Estimates, from a fitted model

For each compound: ML-estimated band gap [electron-volts]; ML-estimated high-frequency dielectric constant; ML-estimated total thermal conductivity [W/(m K)]
Si0.85Sb0.15Te2: 0.9 10 1.08
Zn3Cr0.98Mn0.02N3H0.22 (P6_3/m, no. 176): 1.7 6.9 5.5
Na1.25Ag0.75Tb2Ti3O10: 3.0 4.9 1.44
VBW2O8: 1.0 5.5 4.17
K6Zn4C6O19: 5.4 2.6 1.78
Bi1.84Sn0.16Te3: 0.20 34 1.01
LaCo0.6Nb0.4O3 (P21/c): 1.8 4.8 1.83
InSb0.2P0.8: 0.9 11 9.1